Properties predicted by machine learning for real and hypothetical materials:

Compound  Space group  Case  Theory  Remark  Result
triclinic GaSc<sub>4</sub>Lu<sub>4</sub>B<sub>7</sub>O<sub>24</sub>  P-1, #2  -  ML-HSE  -  predicted band gap 6.55 eV
monoclinic Mg<sub>2</sub>NbNi<sub>2</sub>Pd intermetallic  C2, #5  (20-1) facet  ML-r²SCAN  -  E<sub>surf</sub> 1.59 J/m^2
film of VPd<sub>2</sub> on AlGaAs<sub>2</sub> (001)  -  -  ML-r2SCAN with HSE06 band edges  this method failed a lab check  n-type barrier height 0.96 eV
tetragonal Al<sub>4</sub>GeN<sub>5</sub>(001) slab  I4/mmm, #139  -  an ML model of the study of adsorption in HSE06 (starting from r2SCAN's structures)  -  HSE06 ΔE<sub>ads</sub>(O) 0.74 eV
triclinic C<sub>14</sub>H<sub>9</sub>MnO<sub>7</sub>  P-1, #2  -  ML-r2SCAN+rVV10  -  effective mass (holes) 27.7 m₀
hexagonal Sc  P6<sub>3</sub>/mmc, #194  dilute Rh solute  ML-r²SCAN  -  impurity solution energy relative to its pure element -1.12 eV
film of Sc<sub>3</sub>Si<sub>5</sub> on O-terminated diamond (110)  -  -  ML-r²SCAN  -  interface energy per unit area -3.56 J/m^2
hexagonal CaAl<sub>6</sub>Ni<sub>3</sub>Te<sub>3</sub>Pd<sub>22</sub>  P-6m2, #187  -  ML-r²SCAN  -  unscreened plasma frequency 2.72 eV
Fr2O  R-3m  -  ML-r2SCAN+rVV10  without LO-TO splitting  highest Γ-point phonon frequency 258 cm^-1
amorphous Al<sub>0.72</sub>Sc<sub>0.28</sub>O<sub>0.83</sub>N<sub>0.447</sub>  -  -  ML-r2SCAN with HSE06's shift  a learned potential made the glass; this method failed a lab check  predicted optical band gap (Tauc) 4.36 eV
amorphous Sb<sub>14</sub>Ga<sub>11</sub>As<sub>11</sub>S<sub>56</sub>Se<sub>8</sub>  -  -  ML-r2SCAN+D3  a learned potential made the glass  energy of formation -0.26 eV/atom
orthorhombic Sc<sub>3</sub>Al<sub>6</sub>H<sub>9</sub>Ir<sub>8</sub>Pd  I222, #23  -  ML-r²SCAN  -  heat of formation -0.67 eV/atom
triclinic C<sub>22</sub>H<sub>20</sub>N<sub>6</sub>O<sub>10</sub>Co  P-1, #2  -  ML-r2SCAN+rVV10  -  effective mass of electrons 6.7 m₀
orthorhombic Mn<sub>3</sub>In<sub>7</sub>Sb<sub>21</sub>Au<sub>5</sub>  Pnc2, #30  Sb and In on each other's sites, charge: 0  ML-r²SCAN  -  energy required to interchange two atoms on nearby lattice sites 0.34 eV
triclinic copper plutonium fluoride (CuPuF<sub>6</sub>)  P-1, #2  -  ML-r²SCAN  -  heat of formation -3.09 eV/atom
monoclinic radium platinum vanadium oxide (RaPtV<sub>2</sub>O<sub>8</sub>)  C2/m, #12  -  ML-r²SCAN  -  effective mass of electrons 1.85 m₀
LaCd2In2Ga3O11  R3m  -  ML-r²SCAN  -  high-frequency dielectric constant ε<sub>∞</sub> 4.33
hexagonal Ti<sub>2</sub>GeC  P6<sub>3</sub>/mmc, #194  Ge and Ti on each other's sites, charge: 0  ML-r²SCAN  -  energy required to interchange two atoms on nearby lattice sites 5.22 eV
rhombohedral GaMgS<sub>2</sub>Cl  R3m, #160  -  ML-r2SCAN+rVV10  -  effective mass (holes) 1.96 m₀
orthorhombic copper iron gallium oxide (CuFeGaO<sub>4</sub>)  Imma, #74  temp. 300 K  ML-r2SCAN+U  -  κ<sub>lat</sub> without phonon-isotope scattering 16.6 W/mK
amorphous Si<sub>72</sub>Ni<sub>20</sub>W<sub>8</sub>  -  -  ML-r²SCAN  a learned potential made the glass  dens. 5.47 g/cm^3
monolayer HfS2 on Cu(110)  -  -  ML-r2SCAN+rVV10 with HSE06 band edges  this method failed a lab check  n-type barrier height 0.27 eV
monoclinic lanthanum manganese tungsten oxide (La<sub>2</sub>MnW<sub>3</sub>O<sub>12</sub>)  C2/m, #12  -  ML-HSE  -  predicted band gap 1.28 eV
Ir13Cd2Zn3  I-4m2  -  ML-r²SCAN  -  heat of formation -0.04 eV/atom